Approximate values from a learned model (not calculations):

ML-r2SCAN+rVV10 run on CdAl4Te3 (space group Cmmm) finished: SOC-corrected cohesive energy = 3.01 eV atom⁻¹